Estimated by a model fitted to DFT

Compound  Theory  Remark  Work of separation [J/m²]
Pna21 BeSiN2(010) on P63/mmc K3P(0001)  estimated r²SCAN+rVV10  -  0.7
R3m GeTe(11-20) on Fm-3m SnF3(110)  estimated r²SCAN+rVV10  -  0.4
hexagonal ThIr5(0001)/cubic MgSe(100) interface  estimated r²SCAN+rVV10  this method failed a lab check: work of separation  2
Cmcm HfSi2(010) on Pnma Ni2Ge(001)  estimated r²SCAN+rVV10  -  4.4
orthorhombic OsP2(001)/orthorhombic CuSbS2(001) interface  estimated r²SCAN+rVV10  -  1.4
Pm-3m NiAl(110) on R-3m CuGaO2(11-20)  estimated r²SCAN+rVV10  this method failed a lab check: work of separation  1.9
cubic Na(110)/cubic LaPd3(100) interface  estimated r²SCAN+rVV10  -  1.7
orthorhombic Ga(100)/cubic TiW(100) [bcc (100)] interface  estimated r²SCAN+rVV10  -  3.4